Machine-learning estimates, not calculations

surrogate r2SCAN+rVV10 gives I-4 ZnAl2Te4(100) on Fm-3m SrS(100) a work of separation of 0.26 J/m².
surrogate r2SCAN+rVV10 gives cesium(110) deposited on KSmS2(10-14) (remark: this method failed a lab check: work of separation) a work of separation of 0.43 J/m².